# Predictions of a model fitted to DFT for possibly hypothetical materials

crystal  space group  theory  remark  result
1L-MoS2 on an As(0001) electrode  -  ML-r2SCAN+rVV10 with HSE06 band edges  this method failed a lab check  Ec − EF at the interface 0.28 eV
gadolinium hafnium tantalum oxide (GdHf6TaO16)  P1, No. 1  ML-r2SCAN+rVV10  without LO-TO splitting  ω_max(Γ) 802 1/cm